Estimates from a network trained on simulations for real and hypothetical materials (not simulated directly).

When triclinic Ge1 In14 Rb3 Sb2 Se43 (P$\bar{1}$, No. 2) is calculated with ML-r2SCAN+rVV10 and r2SCAN, the polaron effective mass m$_{p}$* (holes) is 3.0 m_e.
When Pr2O2S (P-3m1) is calculated with ML-r2SCAN meta-GGA, the polaron effective mass m$_{p}$* (holes) is 2.3 m_e.
We ran ML-r2SCAN+rVV10 and r2SCAN on rhombohedral sodium bismuth telluride NaBiTe$_{2}$ (R$\bar{3}$m, No. 166) and found that its polaron effective mass m$_{p}$* (holes) is 1.5 m_e.
When orthorhombic As1 K3 S4 (Cmc2$_{1}$, No. 36) is calculated with ML-r2SCAN+rVV10 and r2SCAN, the polaron effective mass m$_{p}$* (holes) is 5 m_e.
When triclinic Al1 N1 O1 Zn1 (P$\bar{1}$, No. 2) is calculated with ML-r2SCAN meta-GGA, the polaron effective mass m$_{p}$* (holes) is 3.6 m_e.
We ran ML-r2SCAN meta-GGA on K3RbNp3PbO12 (C2/c) and found that its polaron effective mass m$_{p}$* (holes) is 17 m_e.
We ran ML-r2SCAN+rVV10 and r2SCAN on orthorhombic Cl2 I1 Po1 Sb3 Te2 (Cmc2$_{1}$, No. 36) and found that its polaron effective mass m$_{p}$* (holes) is 0.6 m_e.
When orthorhombic bismuth magnesium gallium sulfide BiMgGaS$_{4}$ (Imma, No. 74) is calculated with ML-r2SCAN meta-GGA, the polaron effective mass m$_{p}$* (holes) is 1.0 m_e.